Surrogate-model predictions for materials that may not exist (not simulated directly).

Q: What does ML-DFT (r2SCAN) give for a neutral vacancy on the Rh sublattice (V(Rh)) in Cu3Rh (Fm-3m) (Rh-rich)?
A: The formation energy is 0.9 eV.

Task: estimate the ML-r2SCAN+rVV10 result for a neutral vacancy on the Ru sublattice (V(Ru)) in Sc5RuSb3 (P63/mcm) (Ru-rich).
Answer: formation energy 0.5 eV

Q: What does ML-DFT (r2SCAN) give for a neutral Bi vacancy in SrBi2Nb2O9 (P3m1) (Bi-rich)?
A: The formation energy is 6.0 eV.

Q: What does ML-DFT (r2SCAN) give for a neutral vacancy on the Tm sublattice (V(Tm)) in Tm2Ni12P7 (P-6) (Tm-rich)?
A: The formation energy is 3.6 eV.

Q: What does ML-DFT (r2SCAN) give for a neutral vacancy on the N sublattice (V(N)) in LiTiNH (P4/mmm) (N-rich)?
A: The formation energy is 3.7 eV.

Q: What does ML-r2SCAN+U give for a neutral vacancy on the O sublattice (V(O)) in Zn2SnTa2O8 (C2/c) (O-rich)?
A: The formation energy is 5.2 eV.

Q: What does ML-DFT (r2SCAN) give for a neutral P vacancy in MnAu4B2P (I4/mcm) (P-rich)?
A: The formation energy is 1.0 eV.

Task: estimate the ML-DFT (r2SCAN) result for a neutral vacancy on the S sublattice (V(S)) in SrMgMo6S8 (P1) (S-rich).
Answer: formation energy 3.5 eV

Task: estimate the ML-r2SCAN+rVV10 result for a neutral vacancy on the Pb sublattice (V(Pb)) in Pb3Sb2Te2S4 (R-3m) (Pb-rich).
Answer: formation energy 1.5 eV

Task: estimate the ML-r2SCAN+U result for a neutral vacancy on the Y sublattice (V(Y)) in Y8C3O2 (C2/m) (Y-rich).
Answer: formation energy 2.7 eV

Q: What does ML-DFT (r2SCAN) give for a neutral vacancy on the Ba sublattice (V(Ba)) in BaPtCuAl5 (Imm2) (Ba-rich)?
A: The formation energy is 3.3 eV.

Task: estimate the ML-DFT (r2SCAN) result for a neutral B vacancy in GdBO3 (Pnma) (B-rich).
Answer: formation energy 9.1 eV

Task: estimate the ML-DFT (r2SCAN) result for a neutral vacancy on the Sc sublattice (V(Sc)) in ScW (Cmcm) (Sc-rich).
Answer: formation energy 2.8 eV

Task: estimate the ML-r2SCAN+rVV10 result for a neutral vacancy on the Pb sublattice (V(Pb)) in Ag2PbSe2 (P-3m1) (Pb-rich).
Answer: formation energy 1.8 eV

Task: estimate the ML-DFT (r2SCAN) result for a neutral vacancy on the I sublattice (V(I)) in I2SeS (P-4m2) (I-rich).
Answer: formation energy 0.6 eV

Q: What does ML-r2SCAN+U give for a neutral vacancy on the Rb sublattice (V(Rb)) in RbNbO3 (Cmcm) (Rb-rich)?
A: The formation energy is 5.6 eV.